Properties predicted by machine learning for possibly hypothetical materials:

| formula | symmetry | system | method | remark | result |
|---|---|---|---|---|---|
| RbNaZrTe3 | C2/c | temperature: 300 | ML-r2SCAN+rVV10 | - | mean lattice thermal conductivity with one isotope of each element at 300 K by the Boltzmann equation in r2SCAN 0.5 W/(m K) |
| Ca2Au7V3 | #10 | - | ML-r2SCAN | - | phonon-limited resistivity at 300 K 65 μΩ cm |
| crystalline Nb3Al on an a-HfO2 substrate | - | - | ML-r2SCAN | a learned potential made the glass; this method failed a lab check | effective work function 3.8 eV |
| ZnMnS2 | #156 | - | ML-HSE06 | - | electronic permittivity 5.1 |